Ce1 La2 O5 (space group P222, no. 16) by ML-r2SCAN+U => C$_{33}$ 199 GPa
CuAu2 (space group I4/mmm) by ML-DFT-r2SCAN => energy advantage of parallel spin alignment over the best alternative arrangement 0 meV per magnetic atom
Fe1 Ga1 Rh2 (space group P4/mmm, no. 123) by ML-DFT-r2SCAN => lowest plasma frequency ω$_{p}$ 2.40 eV
F6 Ir1 K1 Mg1 (space group Pm, no. 6) by ML-DFT-r2SCAN => ionic contribution to the dielectric constant 3.03
Cl6 O1 Sr4 (space group P6$_{3}$mc, no. 186) by ML-r2SCAN+rVV10 => predicted dE_g/d ln V -4.30 eV
F8 Rb2 U1 (space group Imm2, no. 44) by ML-DFT-r2SCAN => c-axis hole effective mass 16.6 m_0
Ca2 Dy1 O6 Ta1 (space group P$\bar{1}$, no. 2) by ML-r2SCAN+U => Young's modulus 204 GPa
CaBr$_{2}$(110) [Pnnm] contacted by AlB$_{2}$(10$\bar{1}$1) [P6/mmm] by ML-r2SCAN+rVV10 with HSE06 band edges (remark: this method failed a lab check) => hole barrier height 3.47 eV